The numbers that follow are not calculations or measurements: all are machine-learned estimates of what the specified method would give. Some random noise has been added.

The ML-estimated HSE06 functional places the binding energy (drop in energy from two distant neutral defects to one neutral pair) for substitutional O on the N site and Li at an interstitial site in adjacent positions in the BN (F-43m) lattice at about 1.7 eV.
Within ML-estimated HSE06, the neutral complex binding energy for Se on the Ge sublattice paired with the vanadium interstitial at nearest-neighbour distance in Ge comes to about 1.36 eV.
Q: What is the ML-estimated r2SCAN interface segregation energy (lowest-energy interface site minus semiconductor bulk site) for an interface between YSe and Si(001) containing an interstitial W atom (remark: an idealized interface)? A: about -0.9 eV.
For the interface between TiN(001) and rock salt-type TaN(001) containing F at 13.0 atoms per nm² (remark: this method has passed no lab check, and failed one on pairs that react), the relaxed work of adhesion at the ML-estimated r2SCAN+rVV10 level of theory is 1.4 J/m2.
Turning to Pt(111) bonded to A-type sesquioxide-type La2O3(0001) with 6.4e14 O atoms per square centimetre in between (remark: not checked against measurements), the ML-estimated r2SCAN work of separation amounts to 1.0 J/m2.
Entry for the product of one F atom in an interstitial position falling into a single Mo vacancy in bulk 2H-MoS2: ML-estimated HSE06 neutral-pair binding energy (positive when the pair is more stable than its separate neutral parts) = 1.2 eV.
The ML-estimated HSE06 number for the attachment energy (one extra neutral interstitial joining a neutral cluster, positive if bound) of Si containing an interstitial Co atom attached to a vacant site bordered by three Se in substitutional positions is about 1.6 eV.
Within ML-estimated HSE06, the binding energy (drop in energy from two distant neutral defects to one neutral pair) for the Nb adatom paired with an added B atom on top of the layer at nearest-neighbour distance in monolayer WS2 comes to about 2.9 eV.
Note that the ML-estimated r2SCAN bulk-to-interface transfer energy (dopant energy at the best interface site minus that in the semiconductor) for a single Li interstitial in the interfacial region of Mg/Si(111) (remark: an idealized interface) is about -0.15 eV.
System: a complex of the Ba_Zr substitutional defect and Pd at an interstitial site at nearest-neighbour separation in monoclinic ZrO2; functional: ML-estimated HSE06; neutral binding energy (referenced to the two isolated neutral defects, positive if pairing is favoured): 5.2 eV.
For the relaxed separation energy per unit area of Au(111) in contact with YOF(0001) (rhombohedral oxyfluoride structure) across an interface containing 2.0 Mg atoms per square nanometre (remark: not checked against measurements), ML-estimated r2SCAN yields 0.46 J/m2.
Method: ML-estimated r2SCAN; property: energy of segregation (dopant at the optimal interface site minus dopant in the semiconductor); structure: the Au interstitial at the interface of SiGe(110) with an overlayer of LaGe (remark: an idealized interface); value: -3.2 eV.
Result for the 1NN complex of the Cu-on-Ge substitution with Cr on the Ge sublattice in SiGe (F-43m), ML-estimated HSE06 level, pair dissociation energy (energy needed to split the neutral pair into isolated neutral defects): 0.2 eV.
Property: complex binding energy (sum of the two neutral formation energies minus that of the neutral pair); system: an interstitial C atom and the F_O substitutional defect in adjacent positions in the anatase TiO2 lattice; ML-estimated HSE06 value: 1.3 eV.
Turning to an extra Ta atom between lattice sites with P occupying one Si site as its nearest neighbour in Si2N2O, the ML-estimated HSE06 association energy (energy released on pairing, with all species neutral) amounts to 3.4 eV.
Our ML-estimated HSE06 estimate of the binding energy (cost of moving the two defects far apart, all species neutral) for Ag substituting for Si and Cd at a site normally held by Si in adjacent positions in the SiGe lattice is about 0.3 eV.
At the ML-estimated HSE06 level, the pair binding energy (energy of the isolated neutral defects minus that of the neutral pair) for interstitial Ti captured by the V_B defect in bulk hexagonal BN is about 10.0 eV.
